Pt(001) on ZnTiO3(10−14) (ilmenite type) | ML-r²SCAN+rVV10 (remark: this method failed a lab check) | interfacial work of separation 1.3 J/m2
monoclinic RbSO2F (rubidium fluorosulfite) in No. 11 | ML-DFT-HSE06 | high-frequency relative permittivity 2.2
monoclinic Ga2Si5O5·2H2O in No. 15 | ML-r²SCAN+rVV10 (remark: without LO-TO splitting) | highest phonon wavenumber at q = 0 (without LO–TO splitting) 2602 cm-1
rhombohedral KBeAs3O9 in No. 166 | an ML model of an optimally tuned hybrid with spin-orbit coupling | predicted band-gap energy 6.4 eV
orthorhombic Ru2Si(001)/tetragonal Ba3TiS5(001) interface | ML-r²SCAN+rVV10 with HSE06 band edges (remark: this method failed a lab check) | n-SBH 0.6 eV
hexagonal ordered Cs0.5Rb0.5O in No. 189, antimony atom occupying a cesium lattice site, in the growth limit that most favours this defect | ML-r²SCAN with HSE06 band edges (remark: further charges may be stable) | formation energy for EF in the middle of the band gap 3.0 eV
amorphous Co54B46 oxide | ML-DFT-r2SCAN (remark: a learned potential made the glass) | zero-frequency dielectric constant 9
amorphous Co40Ta33La19Si8 oxide | ML-DFT-HSE06 (remark: a learned potential made the glass) | predicted band gap including tail states 4.6 eV